Crystal	Symmetry	Method	Predicted band-gap energy [eV]
Rh2Al2Ge	C2/m	ML-r²SCAN	0.00
ScMn$_4$Ni$_{15}$	P4/mmm	ML-r²SCAN	0.00